Approximate values: calculated results with some random noise added.

Estimated migration barrier (in all three dimensions) for migration of the potassium interstitial in bixbyite yttrium(III) oxide (#206, +1 charge state) (approximate HSE06): about 1.71 eV.
According to approximate r2SCAN, the migration barrier (along [0 0 1]) for migration of the vanadium interstitial in β-silicon nitride (#176, +2 charge state, unpaired electrons: 3) equals 0.86 eV.
We report the approximate r2SCAN+rVV10 with HSE06 band edges hole barrier from the lower sheet into the upper for PtSeS on MoTeS (remark: this method failed a lab check: barrier for holes) as 0.67 eV.
As for silicon contacted by amorphous Mo0.33Si0.67 (sample 3) with Sn in place of Si at site 1 of plane 5 (4 neighboring Si atoms), the shift of the electron barrier with approximate r2SCAN (VASP, relaxed, k points: 4, spin orbit: False) comes out at 0.07 eV.
If approximate r2SCAN is used for P in place of As at the interface of Al0.25Ga0.75As on GaAs(001) (1.56×10¹⁴ per cm²), the resulting partition energy (inside Al0.25Ga0.75As less inside GaAs) is 0.0 eV.
